Values estimated by a neural network for materials that may not exist:

the interface of Si1−xGex (x = 0.0625) with Si1−xGex (x = 0.8125), coherently strained to (001)-oriented Si0.375Ge0.625 was studied in ML-HSE06 with spin–orbit coupling (remark: this method failed a lab check), where its ΔEv (Si0.9375Ge0.0625 relative to Si0.1875Ge0.8125) equals -0.49 eV.